Estimates for ideal, clean interfaces

estimated r2SCAN+rVV10 gives P4mm BaTiO3(100) on Fm-3m Li2Se(110) a W_sep of 0.99 J/m².
estimated r2SCAN+rVV10 predicts that the orthorhombic Pd3Te2(010)/orthorhombic BaH2(100) interface (remark: this method failed a lab check: work of separation) has a W_sep of 1.47 J/m².
estimated r2SCAN+rVV10 gives P63/mmc Mo2GaC(0001) on Pm-3m LuPd(110) a W_sep of 3.59 J/m².
estimated r2SCAN+rVV10 gives the hexagonal Ni3N(11-21)/TiSi2(001) [Fddd] interface a W_sep of 4.22 J/m².